# Properties predicted by machine learning for real and hypothetical materials

## KTbSe2 [R-3m], at 300 K
ML-r²SCAN+rVV10 results
phonon thermal conductivity κ_ph in grains of size 100 nm: 3.18 W/mK

## ZrN(100) (Fm-3m) deposited on In6WO12(11-20) (R-3)
ML-r²SCAN+rVV10 with HSE06 band edges results
remark: this method failed a lab check
Schottky barrier height for holes: 3.85 eV

## Fe2IrAs [Pmmn, orthorhombic]
ML-r2SCAN results
absolute spin polarisation at the Fermi level: 29.5 %

## Zr2Ta3V8Co3Rh4 [I4/mmm, tetragonal]
ML-r2SCAN results
Young's modulus: 226 GPa

## CuRu4AlS8 [P-4]
ML-r2SCAN results
absolute spin polarisation at the Fermi level: 6.8 %

## arsenic trioxide (As2O3) [Pccn, orthorhombic]
ML-r2SCAN results
F_vib including zero-point energy at 200 K: 49.0 meV per atom

## Sr2Si [Pnma], Li on Sr's site
ML-HSE06 results
remark: further charges may be stable
trap depth E_c − E_t (1-/0): 0.79 eV

## Co7Pt [Fmm2, orthorhombic]
ML-r2SCAN results
unscreened free-electron (Drude) plasma energy: 5.93 eV

## Li2HfBr5Cl [I4mm, tetragonal]
ML-r²SCAN+rVV10 results
electron mass parallel to the c-axis: 4.2 m₀

## Ca3Zr2TaN6 [C2/m, monoclinic]
ML-r2SCAN results
DOS at E_F with SOC: 0.157 per eV per atom

## Cu2MgSiSe4 [Pmn21], (110) surface, from the bulk band edges
ML-HSE06 results
EA: 3.31 eV

## TiV8Nb3 [P3m1, trigonal]
ML-r2SCAN results
figure of merit ρ_0λ: 16.0 ×10⁻¹⁶ Ω m²